| Compound | Space group | Case | Theory | Result |
|---|---|---|---|---|
| Cs2NaAlSb2 | Ibam | temperature: 300 | ML-r2SCAN+rVV10 | Tr(κL)/3 of the isotopically pure material at room temperature (BTE, r2SCAN functional) 1.51 W m-1 K-1 |
| FeTiSbO6 | P42nm | at 300 K | ML-r2SCAN meta-GGA | lattice contribution to thermal conductivity in the isotopically pure limit 13.3 W m-1 K-1 |
| LaSmAu2O4 | R-3m | temperature: 300 | ML-r2SCAN meta-GGA | Tr(κL)/3 of the isotopically pure material at room temperature (BTE, r2SCAN functional) 6.2 W m-1 K-1 |
| Rb6PAu3N2O12 | R-3 | - | ML-r2SCAN meta-GGA | Tr(κL)/3 of the isotopically pure material at room temperature (BTE, r2SCAN functional) 0.59 W m-1 K-1 |
| Cd6In5Cu3SeS14 | Pmn21 | at 300 K | ML-r2SCAN+rVV10 | lattice contribution to thermal conductivity in the isotopically pure limit 3.8 W m-1 K-1 |
| ZnCl2 | I41/acd | - | ML-r2SCAN+rVV10 | Tr(κL)/3 of the isotopically pure material at room temperature (BTE, r2SCAN functional) 0.74 W m-1 K-1 |
| LiTaO2 | F-43m | - | ML-r2SCAN meta-GGA | Tr(κL)/3 of the isotopically pure material at room temperature (BTE, r2SCAN functional) 21.3 W m-1 K-1 |
| Mg2HgTe3 | P31 | temperature: 300 | ML-r2SCAN meta-GGA | Tr(κL)/3 of the isotopically pure material at room temperature (BTE, r2SCAN functional) 1.18 W m-1 K-1 |